Estimates from a network trained on simulations for real and hypothetical materials (not calculations).

[ML-DFT-r2SCAN] Ca3Sc2Se3O12 (Ia-3d), neutral Sc vacancy, Sc-rich: defect formation energy = 13.4 eV
[ML-r2SCAN+rVV10] Cd2SiSb3TeAs4 (I-42m) (remark: without LO-TO splitting): top optical phonon = 368 cm⁻¹
[ML-DFT-HSE06] MgGe2Se3 (101) (Immm), from the bulk band edges: ionization potential = 4.6 eV
[ML-DFT-r2SCAN] InHo2Li3Rb4Cs2F18 (P21/c), one lithium and one rubidium atom with their lattice sites swapped, charge: 0: energy to exchange two nearby atoms = 1.0 eV
[ML-DFT-r2SCAN] BeIn2GeN4 (Pmn21): mean lattice thermal conductivity with one isotope of each element at 300 K by the Boltzmann equation in r2SCAN = 24 W/(m K)
[ML-HSE06 with spin–orbit coupling] GaSb–In0.4375Al0.25Ga0.3125As0.1875Sb0.8125 heterointerface, coherently strained to (001)-oriented InAs (remark: this method failed a lab check): hole barrier from the first layer into the second = 0.1 eV
[ML-DFT-PBEsol] MgSc2Si2 (201) (P4/mbm): work function = 4.1 eV
[ML-DFT-r2SCAN] LiRaYS3 (Cmcm): electronic permittivity = 4.9
[ML-r2SCAN+rVV10] Nd3Te4 (I4/mmm): energy of formation = -1.7 eV per atom
[ML-r2SCAN+rVV10] amorphous strontium lanthanum oxide (Sr0.51La0.49O1.245) (remark: a learned potential made the glass): density = 5.2 g/cm³
[ML-DFT-r2SCAN] Pd8W (001) (I4/mmm): work function = 4.7 eV
[ML-r2SCAN with hybrid band edges] 3C-SiC with an a-Ga0.8Ti0.2O1.16N0.29 overlayer (remark: a learned potential made the glass; this method failed a lab check): electron barrier = 0.5 eV
[ML-DFT-HSE06] Sr9Ge3O2 (P2/c): estimated band gap = 0.5 eV
[ML-DFT-r2SCAN] Nb4Ga3O8 (P63/mmc): energy of formation = -2.1 eV per atom
[ML-DFT-r2SCAN] LiHfO5P (C2/c): mean electron mass = 1.5 electron masses
[ML-DFT-r2SCAN] ordered Mg0.7Zn0.3O (Pmmm): estimated band gap = 3.1 eV